These calculated values have been blurred a little, so none is exact

approximate HSE06 run on monoclinic zirconium oxide (P21/c), Ti_{Zr}-V_{Zr} (remark: the host may rearrange around Ti_Zr–v_Zr(0); Ti_Zr–v_Zr can rearrange into a lower defect; the host may rearrange around v_Zr(0); v_Zr can rearrange into a lower defect) finished: E_bind (positive = bound) for neutral defects = 0.54 eV